Surrogate-model predictions

formula	space group	system	functional	remark	result
diamond (C)	-	Na–B complex (Na_{C}–B_{C})	surrogate HSE06	shallow levels aren't counted	(2+/+) thermodynamic transition level above the valence band edge 0.3 eV
monoclinic HfO2	P21/c	F on O's site next to interstitial Cu	surrogate HSE06	-	binding energy ((F_{O}–Cu_{i})²⁻ from F_{O}⁻ + Cu_{i}⁻, energy released on pairing) 1.06 eV
B4 ZnO	-	Sn–Ga complex (Sn_{Zn}–Ga_{Zn})	ML-predicted HSE06	shallow levels aren't counted	(3+/2+) thermodynamic transition level above the valence band edge 1.96 eV
cubic ceric oxide	-	defect pair of a substitutional Fe impurity at the Ce site and a substitutional Ge impurity at the Ce site	ML-estimated HSE06	shallow levels aren't counted	(-/2-) thermodynamic transition level above the valence band edge 2.49 eV